Estimates for ideal, clean interfaces

Q: What does ML-r2SCAN+rVV10 give for the cubic HoTl(111)/trigonal SrMg₂As₂(0001) interface (remark: this method failed a lab check: work of separation)?
A: The work of separation is 1.3 J/m².

Task: estimate the ML-r2SCAN+rVV10 result for the MgCu2-type HfMo₂(100)/cubic Cu₃NbS₄(100) interface (remark: this method failed a lab check: work of separation).
Answer: work of separation 2.84 J/m²